# Surrogate-model predictions for possibly hypothetical materials

Compound; Symmetry; Theory; Estimated energy band gap [eV]
GaAlBN3; P1; ML-DFT-r2SCAN; 3.9
Y5AlTe4; C2/m; ML-DFT-r2SCAN; 0.0
Sr4Zn5Si15Pt28; Imm2; ML-DFT-r2SCAN; 0.0
NbPt2Te6; C2/m, No. 12; ML-r²SCAN+rVV10; 0.0